Surrogate-model predictions

ML-hybrid DFT (HSE06) gives a Te–W defect pair (Te_O–W_Hf) in monoclinic HfO2 an Eb (Te_O (q = +6) + W_Hf (q = +2) -> (Te_O-W_Hf) (q = +8), > 0 is attractive) of -1.85 eV.
ML-estimated hybrid DFT (HSE06) predicts that Br on O's site next to C on Al's site in alpha-Al2O3 [R-3c] has an Eb (Br_O (q = +2) + C_Al (q = +2) -> (Br_O-C_Al) (q = +4), > 0 is attractive) of 0.44 eV.